Surrogate-model predictions

formula	space group	system	theory	result
hexagonal BN	-	(Be(B) + As(B)) complex	estimated HSE06	binding energy (positive if they attract) (Fermi level at the conduction band's bottom) -0.17 eV
alpha-Al2O3	R-3c	Ta on Al's site next to Y on Al's site	surrogate HSE06	binding energy (positive if they attract) (Ta_Al(+2) + Y_Al(0) → Ta_Al–Y_Al(+2)) 0.21 eV